# Values estimated by a neural network

Al0.875Ga0.125Sb/In0.1875Al0.8125As0.125Sb0.875 interface, strained to GaSb (001) / ML-HSE06 with spin–orbit coupling (remark: this method failed a lab check) / CBO (In0.1875Al0.8125As0.125Sb0.875 − Al0.875Ga0.125Sb) 0.00 eV
Rh(111) on a ZrO2(110) (polar orthorhombic hafnia structure) substrate / ML-r2SCAN+rVV10 with HSE06 band edges / n-SBH 2.63 eV